Surrogate-model predictions

At the estimated r²SCAN+rVV10 level, a film of Cmcm YGe(010) on P42/mnm RuO2(101) shows a work of separation W_sep of 3 J/m².
According to estimated r²SCAN+rVV10, a film of P4/nmm HfSiS(001) on I41md NbP(001) has a work of separation W_sep of 2.33 J/m².
At the estimated r²SCAN+rVV10 level, a film of Fm-3m SrF2(110) on I-42d CuAlS2(101) shows a work of separation W_sep of 0.84 J/m².
According to estimated r²SCAN+rVV10, a film of P-4m2 Si3Ge(110) [diamond structure (100)] on Fd-3m Ge(100) has a work of separation W_sep of 1.75 J/m².
At the estimated r²SCAN+rVV10 level, a film of Pmmn Cu3Sn(021) on Fm-3m NdTe(100) shows a work of separation W_sep of 1.35 J/m².
At the estimated r²SCAN+rVV10 level, P-62m CaAgP(0001) on R-3m KPrS2(0001) shows a work of separation W_sep of 0.8 J/m².
According to estimated r²SCAN+rVV10, a film of Fm-3m Co(111) on Immm CsS(010) (remark: this method failed a lab check: work of separation) has a work of separation W_sep of 1.05 J/m².
According to estimated r²SCAN+rVV10, a film of P42/mnm MgSb2O6(100) on Fm-3m RbF(100) has a work of separation W_sep of 0.28 J/m².